Learned estimates of DFT results for real and hypothetical materials (not simulated directly).

crystal  symmetry  theory  direct absorption coefficient at 589 nm [per μm]
YSF  P21/m  ML-r2SCAN+rVV10 shifted to the HSE06 gap  0.0
Mg₅N₂S₂  C2/m  ML-r2SCAN+rVV10 shifted to the HSE06 gap  0.0
RbAcS2  R-3m  ML-r2SCAN+rVV10 shifted to the HSE06 gap  0.0
Fe₃IrO₇  P2₁/m  ML-r2SCAN shifted to the HSE06 gap  25.5
I₄RbY  P2/m  ML-r2SCAN+rVV10 shifted to the HSE06 gap  0.0
F₁₂I₂Mn  P-1  ML-r2SCAN+U+rVV10 shifted to the HSE06 gap  0.0
C₁₄H₁₈ClNO₃  P-1  ML-r2SCAN+rVV10 shifted to the HSE06 gap  0.0
Ge₅₃Hf  F-43m  ML-r2SCAN shifted to the HSE06 gap  19.6
Tl4SiS4  Cc  ML-r2SCAN+rVV10 shifted to the HSE06 gap  0.0
Cs₃H₆Na₂Rb  C2/m  ML-r2SCAN+rVV10 shifted to the HSE06 gap  0.0
LiCuNpS3  Cmcm  ML-r2SCAN shifted to the HSE06 gap  3.2
AsLiMnO₅  P-1  ML-r2SCAN+U shifted to the HSE06 gap  0.0